Estimates for ideal, clean interfaces

Q: What does ML-predicted r2SCAN+rVV10 give for P4/mmm TiAl(101) on P-3m1 SrMg2N2(0001) (remark: this method failed a lab check: work of separation)?
A: The W_sep is 1.8 J/m^2.